Estimates, from a fitted model

Table. ML-estimated band gap [eV].
Nd0.98Pr0.02ClO: 4.62
tetragonal YMnOSe [P4/nmm, no. 129]: 1.77
Sb2Se1.46S1.54: 1.38
Hf3Co6B4O18: 3.17
La7Na4O14Rb3: 5.06
Mg0.99Mn0.01P2: 1.99
Li2MnP2Se6: 2.10
Ho4Si3S12: 3.03
Cu0.6075Ag0.0675Ga0.62Ge0.365S2: 2.34
Pb0.999Er0.001NI: 1.77
Ti0.96Pd0.04Br4: 2.47
PrMoIO4: 2.27
K2Hf(HO)6: 5.76
Ga0.25Bi0.75PO4: 4.16
Ir0.12Cr0.88O2: 0.55
Cs0.95K0.05ClO3: 7.63
Sr2SmTaS6: 1.66
KLuTe1.98Se0.02O6: 3.83
Te0.1PbSe0.9: 0.19
Cd4TeSe2S: 1.60
Sr2TiWS6: 0.60
KY(Te2S5)2: 1.68
Fe(ClO3)3: 3.00
trigonal La2Te2S [P-3m1, no. 164]: 1.58